Surrogate-model predictions

1. orthorhombic FeAl₆(100) on a cubic ZrC(100) substrate: ML-r2SCAN+rVV10 ideal work of separation (W_sep) 2.38 J/m²
2. cubic PbS(111) on a tetragonal SrHBr(001) substrate: ML-r2SCAN+rVV10 ideal work of separation (W_sep) 0.19 J/m²
3. Pm-3m Sc3InN(110) on I41/amd Mo2N(001): ML-r2SCAN+rVV10 ideal work of separation (W_sep) 2.41 J/m²
4. TiSi₂(010) (Cmcm) on a rhombohedral TlBiS₂(101̄4) substrate: ML-r2SCAN+rVV10 (remark: this method failed a lab check: work of separation) ideal work of separation (W_sep) 1.79 J/m²
5. Zr(0001) coating on Re-terminated ReB₂(0001): ML-r2SCAN+rVV10 (remark: this method has passed no lab check, and failed one on pairs that react) separation work 4.84 J/m²
6. Fm-3m Rb2TeCl6(100) on I23 Bi12SiO20(100): ML-r2SCAN+rVV10 ideal work of separation (W_sep) 0.35 J/m²
7. cubic Nb₃Sn(110) on a cubic CdS(110) substrate: ML-r2SCAN+rVV10 (remark: this method failed a lab check: work of separation) ideal work of separation (W_sep) 2.35 J/m²
8. orthorhombic GaO₂H(100) on a rhombohedral B₆P(101̄1) substrate: ML-r2SCAN+rVV10 ideal work of separation (W_sep) 3.08 J/m²
9. P6/mmm YCo5(10-10) on Fm-3m Ag(111): ML-r2SCAN+rVV10 ideal work of separation (W_sep) 2.56 J/m²
10. cubic Nb₃Al₂C(110) on a cubic Y₂Ti₂O₇(110) substrate: ML-r2SCAN+rVV10 (remark: this method failed a lab check: work of separation) ideal work of separation (W_sep) 1.79 J/m²
11. olivine-type BeAl₂O₄(010) on a cubic BP(100) substrate: ML-r2SCAN+rVV10 ideal work of separation (W_sep) 2.9 J/m²
12. orthorhombic Cu₃Sn(100) on a cubic ThN(100) substrate: ML-r2SCAN+rVV10 ideal work of separation (W_sep) 1.97 J/m²
13. tetragonal NiSi₃P₄(102) on a monoclinic ZrS₃(001) substrate: ML-r2SCAN+rVV10 ideal work of separation (W_sep) 0.26 J/m²
14. R-3c Fe2O3(10-11) on Pnma MoO3(100): ML-r2SCAN+rVV10 ideal work of separation (W_sep) 0.32 J/m²
15. tetragonal Cu₂ZnSiTe₄(001) on a sulvanite-type Cu₃TaTe₄(100) substrate: ML-r2SCAN+rVV10 ideal work of separation (W_sep) 0.85 J/m²
16. P63/mmc Lu(10-11) on Cmcm TiSi2(021): ML-r2SCAN+rVV10 ideal work of separation (W_sep) 3.29 J/m²
17. R-3m CdCl2(0001) on Pmc21 ScAlN2(010) [wurtzite (10-10)]: ML-r2SCAN+rVV10 ideal work of separation (W_sep) 0.61 J/m²
18. body-centered cubic Mo(110) on a hexagonal YSi₂(101̄1) substrate: ML-r2SCAN+rVV10 ideal work of separation (W_sep) 3.61 J/m²
19. rock-salt NiO(100) on a NaCl-type NaI(100) substrate: ML-r2SCAN+rVV10 ideal work of separation (W_sep) 0.38 J/m²
20. P-3m1 Ta2C(10-10) on F-43m GaSb(100): ML-r2SCAN+rVV10 (remark: this method failed a lab check: work of separation) ideal work of separation (W_sep) 3.37 J/m²
21. CrB-type NiB(110) on a monoclinic TaSe₃(001) substrate: ML-r2SCAN+rVV10 ideal work of separation (W_sep) 1.38 J/m²
22. Pb(001) coating on β-gallia-structured Al₂O₃(100): ML-r2SCAN+rVV10 (remark: this method failed a lab check: a work of adhesion's change between two substrates) separation work 0.36 J/m²
23. I41/amd HfSiO4(110) on C2/c GdNbO4(010): ML-r2SCAN+rVV10 ideal work of separation (W_sep) 1.03 J/m²
24. tetragonal CuAu(101) on a body-centered cubic Li(100) substrate: ML-r2SCAN+rVV10 ideal work of separation (W_sep) 2.22 J/m²